Throughout this document, values are a machine-learned model's estimates of what the named functional would produce, not calculations or measurements. Some random noise has been added.

Surrogate r2SCAN puts the best-site segregation energy (interface minus semiconductor interior) for Ti3Pt5 on Si(110) with Al at a site normally held by Si at the interface (remark: an idealized interface) at about -1.9 eV.
As for interstitial B at an interface site in the V3Ge/Si(001) stack (remark: an idealized interface), the segregation energy (minimum dopant energy over interface sites minus its energy within the semiconductor) with surrogate r2SCAN comes out at -3.41 eV.
We report the surrogate r2SCAN segregation energy (best interface site versus semiconductor bulk, negative values favour pile-up) for the Be-on-Si substitution placed at the amorphous AlO1.29N0.14-on-Si(001) interface (remark: an idealized interface; a learned potential made the glass) as about -0.8 eV.
For the Au interstitial where RhGe meets Si(001) (remark: an idealized interface), the minimum segregation energy (interface minus semiconductor interior, at the most favourable site) expected from surrogate r2SCAN is -2.2 eV.
Modelling substitutional C on the Ge site at the interface of ZrGe2 (C49) on Ge(001) (remark: an idealized interface) with surrogate r2SCAN, one finds that the energy of segregation (dopant at the optimal interface site minus dopant in the semiconductor) is -0.51 eV.
Q: What is the surrogate r2SCAN interfacial segregation energy (energy at the preferred interface site, taking the semiconductor interior as zero) for an interface between LaSi2 and SiGe(110) containing the Mn interstitial (remark: an idealized interface)? A: -1.9 eV.
In this work, the bulk-to-interface segregation energy for an interface between PdGe (MnP type) and Si(111) containing a substitutional C atom (remark: an idealized interface) at the surrogate r2SCAN level is -1.2 eV.
When the amorphous HfO2/Ge(001) heterointerface hosting Be occupying one Ge site (remark: an idealized interface; a learned potential made the glass) is treated with surrogate r2SCAN, the segregation energy (best interface site versus semiconductor bulk, negative values favour pile-up) is about -2.1 eV.
Modelling Al occupying one Si site at the interface of Si(001) with an overlayer of Ni (remark: an idealized interface) with surrogate r2SCAN, one finds that the minimum segregation energy (interface minus semiconductor interior, at the most favourable site) is -2.1 eV.
If surrogate r2SCAN is used for the Ga-on-Si substitution at the SiGe(110) face beneath a layer of AuCu (remark: an idealized interface), the resulting dopant segregation energy (positive if the dopant prefers the semiconductor interior to every interface site) is -0.48 eV.
Using surrogate r2SCAN, we find that the best-site segregation energy for the Yb3Ge5/Si(111) interface with interstitial Nb (remark: an idealized interface) is -0.76 eV.
Evaluating the interfacial dopant segregation energy for a substitutional B atom at the interface that Si(001) forms with amorphous Hf2La2O7 (remark: an idealized interface; a learned potential made the glass) with surrogate r2SCAN gives -0.6 eV.
